Rough figures, taken from calculations and perturbed at random.

Going by approximate HSE06 + spin-orbit coupling, the energy of segregation from the bulk for the boron interstitial at site 2 (3 Hf and 5 Si neighbours) in an amorphous Hf<sub>0.50</sub>Si<sub>0.50</sub> contact layer on silicon (sample 3) should be about -0.28 eV.
For TiO<sub>2</sub> (112) (I4<sub>1</sub>/amd) covered by ZrSi<sub>2</sub> (001) (remark: this method failed a lab check: a barrier's change between two metals on one substrate), approximate r2SCAN+rVV10 with HSE06 band edges gives the p-type Schottky barrier as 3.8 eV.
This section concerns InN (11-20) with a MgGeAs<sub>2</sub> (001) overlayer, whose E<sub>v</sub>(MgGeAs<sub>2</sub>) - E<sub>v</sub>(InN) in approximate r2SCAN+rVV10 with HSE06 band edges is 0.7 eV.
Turning to the interface of InP with In<sub>0.25</sub>Al<sub>0.375</sub>Ga<sub>0.375</sub>As, strained to InP (001), the approximate HSE06 + spin-orbit coupling E<sub>c</sub>(In<sub>0.25</sub>Al<sub>0.375</sub>Ga<sub>0.375</sub>As) - E<sub>c</sub>(InP) amounts to about 0.08 eV.
